In place of calculations or measurements, all entries below give a machine-learned model's estimate of what the named method would yield. Some random noise has been added.

Question: For Hf0.5Zr0.5O2 in hafnia's polar orthorhombic form, with Hf and Zr in alternate (001) planes with an interstitial Co atom sitting right next to Y occupying one Hf site, what is the neutral-pair binding energy in ML-HSE06? Answer: about 5.1 eV.
The ML-r2SCAN+rVV10 number for the relaxed film-substrate work of separation of the interface between Bi(0001) and FeB-type TiSi(210) containing 9.6e14 atoms/cm² of H (remark: this method has passed no lab check, and failed one on pairs that react) is about 0.4 J/m².
For the vacancy-dopant cluster binding energy (amount by which the neutral cluster lies below all its isolated neutral parts) for the vacancy-centred As2MgV cluster in Si, the ML-HSE06 value is 6.06 eV.
For the binding energy (energy released when two neutral defects form a neutral pair) of the nearest-neighbour configuration of the S_O substitutional defect and La at a site normally held by Hf in HfSiO4 (I41/amd), ML-HSE06 yields 0.9 eV.
ML-r2SCAN | Cr at an interstitial site at the interface between BaGe and Si(111) (remark: an idealized interface) | segregation energy (negative when the best interface site is more stable than a site inside the semiconductor) | -0.4 eV
Result for the Al interstitial and an interstitial Cu atom side by side in SiGe, ordered as zinc blende (the real alloy is random), ML-HSE06 level, binding energy (drop in energy from two distant neutral defects to one neutral pair): 0.64 eV.
If ML-HSE06 is used for one Ta atom in an interstitial position immediately neighbouring As at a site normally held by O in rutile GeO2, the resulting pair binding energy (energy of the isolated neutral defects minus that of the neutral pair) is 2.8 eV.
The ML-HSE06 data give the defect-pair binding energy (all species neutral, positive for attraction) for the Zn interstitial immediately neighbouring an extra vanadium atom between lattice sites in zinc-blende CdTe as 1.2 eV.
What does ML-r2SCAN give for the interface segregation energy of the B_Si substitutional defect in the interfacial region of ErAu/Si(111) (remark: an idealized interface)? about -0.7 eV.
ML-r2SCAN puts the relaxed interfacial work of separation for Zn(0001)/SrMoO4(001) (scheelite structure) with H impurities at 1.1e15 cm⁻² between film and substrate (remark: not checked against measurements) at 0.1 J/m2.
For reference, the ML-HSE06 pair binding energy (energy of the isolated neutral defects minus that of the neutral pair) for a single Cu interstitial with the Cl_i defect as its nearest neighbour in wurtzite ZnO is 2.9 eV.
ML-r2SCAN+rVV10 puts the work of separation for the interface between Al(111) and MgF2(110) (rutile structure) containing Cr impurities at 8.8e14 cm⁻² (remark: this method failed a lab check: a work of adhesion's change between two substrates) at 0.73 J/m2.
Next is a single Ag interstitial at the junction of YZn3 and Si(110) (remark: an idealized interface), where ML-r2SCAN puts the bulk-to-interface segregation energy at -2.1 eV.
Within the ML-HSE06 approximation, the neutral binding energy (referenced to the two isolated neutral defects, positive if pairing is favoured) for a pair of adjacent defects in bixbyite Sc2O3 comprising Cl at a site normally held by O and a single Al interstitial takes the value -0.8 eV.
The entry for the Pd(001)/baddeleyite-type HfO2(111) stack with 6.2 atoms of N per square nanometre between the layers (remark: this method failed a lab check: a work of adhesion's change between two substrates) records the ML-r2SCAN+rVV10 relaxed film-substrate work of separation as 0.5 J/m².
Going by ML-HSE06, the pair dissociation energy (energy needed to split the neutral pair into isolated neutral defects) for the Zn interstitial directly beside the Be_Zn substitutional defect in ZnTe should be 0.8 eV.
ML-r2SCAN interface segregation energy for C at a site normally held by Ge at the interface between amorphous SiO2 and Ge(001) (remark: an idealized interface; a learned potential made the glass): -0.49 eV.
For the B2V complex in germanium with the N interstitial attached, the interstitial binding energy (relative to the existing neutral cluster and a distant neutral interstitial, positive if bound) expected from ML-HSE06 is 3.65 eV.
